ML estimates for possibly hypothetical materials

With ML-r2SCAN+U, we obtain for Y₅Al₁₀Cr₆O₃₆ [Cmmm] a bulk modulus K of 218 GPa. With ML-DFT (r2SCAN), we obtain for ZnHf₆O₃(301̄) [P2₁/m] a work function Φ of 3.9 eV. Calculations on Ra₂CuGe₂O₇ [P4̄2₁m] with ML-DFT (r2SCAN) yield a shear modulus of elasticity of 31 GPa. With ML-r2SCAN+rVV10 with HSE06 band edges, we obtain for the trigonal SrMg₂N₂ (101̄1)/CsCl-type TlCl (110) interface a band offset VBM(SrMg₂N₂) − VBM(TlCl) of 1.4 eV. Calculations on MnRhZn₄ [Pmma] with ML-DFT (r2SCAN) yield a plasma frequency of 3.8 eV. With ML-r2SCAN+U, we obtain for LiTiP2O7 [P21] a bulk modulus K of 67 GPa. Calculations on amorphous Zr71N14H11O4 at 2.135 g/cm³ with ML-DFT (r2SCAN) (remark: a learned potential made the glass) yield a DC dielectric constant of 17. With ML-r2SCAN+rVV10, we obtain for hexagonal Zr (101̄0) grown on triclinic HfZrO₄ (101) [baddeleyite (-101)] (remark: this method failed a lab check) a work of interfacial separation of 2.5 J m-2. Calculations on amorphous Zn73Cu15Si6Ge6 oxide with ML-r2SCAN+rVV10 (remark: a learned potential made the glass) yield a density of 5.2 g/cm³. Calculations on Ir2AlSi [P4/mmm] with ML-DFT (r2SCAN) yield a bulk modulus K of 261 GPa. Calculations on amorphous Ge42As11Te31Se16 with ML-r2SCAN with HSE06's shift (remark: a learned potential made the glass; this method failed a lab check) yield an estimated optical band gap Eg from the Tauc plot of 0.5 eV. With ML-HSE06+SOC, we obtain for the Al₀.₂₅In₀.₇₅As/In₀.₁₂₅Al₀.₈₇₅As₀.₅₆₂₅Sb₀.₄₃₇₅ heterojunction on a (001) InP substrate (remark: this method failed a lab check) a band offset CBM(In₀.₁₂₅Al₀.₈₇₅As₀.₅₆₂₅Sb₀.₄₃₇₅) − CBM(In₀.₇₅Al₀.₂₅As) of 0.8 eV. Calculations on BiO(100) [Fm3̄m] with ML-r2SCAN+rVV10 yield a work function Φ of 3.6 eV. With ML-r2SCAN+rVV10, we obtain for a-(Y₂O₃)₀.₄₃₉(MgO)₀.₅₆₁ (remark: a learned potential made the glass) an energy of formation of -3.5 eV atom⁻¹. Calculations on a dilute Nb impurity in Sn [I4₁/amd] with ML-DFT (r2SCAN) yield an enthalpy of dissolution of the solute from its elemental form of 1.6 eV. Calculations on tin substituting for indium in In₂GeS₄ [Pnma] with ML-hybrid DFT (HSE06) (remark: further charges may be stable) yield a charge-state transition level (+1/0) referenced to the VBM of 1.0 eV. With ML-r2SCAN+rVV10, we obtain for cubic ScPt₃ (110) grown on hexagonal WS₂ (0001) (remark: this method failed a lab check) a work of interfacial separation of 1.3 J m-2. With ML-hybrid DFT (HSE06), we obtain for C₇H₇Cl₅Ru(101) [P1̄] (from the bulk band edges) an IP of 6.5 eV. Calculations on the PbSnO₃/LaScO₃ heterojunction on a (001) SrZrO₃ substrate with an ML model of a dielectric-dependent hybrid+SOC (remark: this method failed a lab check) yield a band offset CBM(LaScO₃) − CBM(PbSnO₃) of 2.6 eV. With ML-r2SCAN, quasi-harmonic to first order, we obtain for Ca6SnO8 [Fm-3m] a r²SCAN orientation-averaged coefficient of linear thermal expansion at room temperature of 11 ×10⁻⁶ K⁻¹. Calculations on SrNbVO₆ [P2₁/c] with ML-DFT (r2SCAN) yield an ε(0) of 16. Calculations on Zn3Fe2Cu2Ir [Fm-3m] with ML-DFT (r2SCAN) yield a bulk modulus K of 158 GPa. With ML-hybrid DFT (HSE06), we obtain for a sulfur vacancy in Pt₂SnS₆ [C2/m] (remark: further charges may be stable) a charge-state transition level (+1/0) referenced to the VBM of 1.0 eV. With ML-BEEF-vdW, on RPBE's structures, we obtain for V₇Mo(107) [I4/mmm] an adsorption energy ΔE_ads of OH calculated with the BEEF-vdW functional of -1.9 eV.